formula & space group & theory & shear modulus [GPa] \\
\hline
Sc3Al18Zn6C3O7 & C2/m & ML-r2SCAN & 75 \\
tetragonal Mg4NiIr intermetallic & P4/mmm, no. 123 & ML-r2SCAN & 46 \\
orthorhombic Ge3SrS & Cmcm, no. 63 & ML-r2SCAN & 33 \\
La4Co3Cu & Pmm2 & ML-r2SCAN & 13 \\